Machine-learning estimates, not calculations

| Crystal | Space group | System | Theory | Result |
|---|---|---|---|---|
| wurtzite GaN | P6₃mc | (Nᵢ–Sn(Ga)) defect complex | estimated HSE | complex binding energy for (Sn(Ga)–Nᵢ)[+1] from Sn(Ga)[+1] + Nᵢ[0] (positive if bound) -0.13 eV |
| diamond (C) | - | (Naᵢ–Fᵢ) defect complex | surrogate HSE | complex binding energy for (Fᵢ–Naᵢ)[0] from Fᵢ[-1] + Naᵢ[+1] (positive if bound) 1.62 eV |
| α-Al₂O₃ | - | (F(O)–Be(Al)) defect complex | estimated HSE | complex binding energy for (Be(Al)–F(O))[+2] from Be(Al)[+1] + F(O)[+1] (positive if bound) 0.06 eV |
| monoclinic HfO₂ | - | (Zr(Hf)–Cd(Hf)) defect complex | ML-estimated HSE | complex binding energy for neutral defects (positive if bound) 0.07 eV |
| 4H-SiC | - | (Cuᵢ–Br(C)) defect complex | surrogate HSE | complex binding energy for neutral defects (positive if bound) 1.36 eV |
| diamond cubic Si | Fd-3m | Pd on Si's site next to interstitial Cu | ML-HSE | complex binding energy for (Pd(Si)–Cuᵢ)[0] from Pd(Si)[-1] + Cuᵢ[+1] (positive if bound) 0.87 eV |
| zinc-blende GaAs | F-43m | (Zn(Ga)–Hf(Ga)) defect complex | estimated HSE | complex binding energy for neutral defects (positive if bound) 1.67 eV |
| c-In₂O₃ | - | (Cuᵢ–F(O)) defect complex | surrogate HSE | complex binding energy for neutral defects (positive if bound) -0.25 eV |